Machine-learning estimates, not calculations

A nearest-neighbor pair of a Zn_Al substitution and antimony in place of one aluminum atom in α-Al2O3 (R-3c) was studied in ML-HSE06, where its binding energy (attraction positive) for Sb_Al(+2) + Zn_Al(0) → Sb_Al–Zn_Al(+2) equals 0.2 eV. Si replacing a C atom next to an extra, interstitial Be atom in C (Fd-3m) was studied in ML-predicted HSE06, where its stabilization energy of the pair in Si_C(0) + Be_i(0) → Si_C–Be_i(0) equals 0.08 eV. Within estimated HSE06, a complex of a single As atom replacing N and a single Na atom replacing Ga at nearest-neighbour separation in wurtzite GaN is found to have a fixed-charge binding energy (q = -1) of 0.9 eV. The In_Al-V_Al pair in wurtzite AlN was studied in estimated HSE06 (remark: shallow levels aren't counted), where its thermodynamic -2/-3 level above the valence band equals 2.86 eV. A carbon atom at an interstitial site beside a beryllium atom occupying a molybdenum site in 2H-MoS2 (P63/mmc) was studied in estimated HSE06, where its binding energy (Fermi level at mid-gap) equals 3.42 eV. Within ML-HSE06, mobile interstitial Re, q = +2 in La2O3 (hexagonal) is found to have an activation energy for migration of 1.71 eV. Within estimated HSE06, substitutional B on the In sublattice next to a Na_i interstitial in zinc-blende InP (F-43m) is found to have a binding energy (positive if they attract) (Fermi level at the valence band's top) of 0.01 eV. Within surrogate HSE06, a nearest-neighbor pair of tantalum replacing a tin atom and a Si_Sn substitution in rutile SnO2 (P42/mnm) (remark: shallow levels aren't counted) is found to have a transition level above valence band (+2/+1) of 0.21 eV. A complex of bismuth substituting for germanium and a V_Si vacancy in zinc-blende SiGe (F-43m) (an ordered alloy) was studied in ML-predicted HSE06 (remark: shallow levels aren't counted), where its transition level above valence band (+1/0) equals 0.06 eV. Within surrogate HSE06, mobile interstitial Sc carrying total charge +3 in LaAlO3 (R-3c) (rhombohedral) is found to have a migration barrier of 1.9 eV. As at a site normally held by O immediately neighbouring Mg substituting for Ga in β-Ga2O3 (C2/m) was studied in ML-predicted HSE06, where its binding energy (positive if they attract) (Fermi level at the host's own trapped hole's level) equals 1.86 eV. Within surrogate HSE06, Cu substituting for Ga and Na at a site normally held by Ga on neighbouring sites in zinc-blende GaAs (remark: shallow levels aren't counted) is found to have a transition level above valence band (-1/-2) of 0.4 eV.